Learned estimates of DFT results for real and hypothetical materials (not first-principles results):

| compound | space group | theory | result |
|---|---|---|---|
| La$_{6}$BiAs$_{4}$ | P-4m2, No. 115 | ML-r2SCAN+rVV10 | Young's modulus (Y) 86 GPa |
| YAlS3 | Ama2 | ML-r2SCAN+SOC | hole-band spin splitting 0.07 meV |
| K(H$_{3}$NbS$_{4}$)(H$_{2}$NbS$_{4}$) | P2$_{1}$/c, No. 14 | ML-r2SCAN | transverse sound velocity 1.61 km s⁻¹ |
| Ca$_{3}$SrS$_{4}$ | P4/mmm, No. 123 | ML-r2SCAN+rVV10 | hole effective mass along [001] 1.17 mₑ |